Surrogate-model predictions for real and hypothetical materials (not calculations).

Compound; Symmetry; Method; Result
monoclinic In7Ga2Sn2; #12; ML-r2SCAN; Young's modulus E 19.1 GPa
C14H18W4O4S2; P63/mmc; ML-r²SCAN+rVV10; minimum lattice thermal conductivity 0.797 W/(m K)
K9Sr6Np2UTe18; P1; ML-HSE06; estimated min. direct gap 1.01 eV
tetragonal Y2Cu4Ge3Te; #115; ML-r2SCAN; absorption cross section per particle volume (C_abs/V) for a small sphere immersed in water, 700 to 1350 nm 6.25 μm²/μm³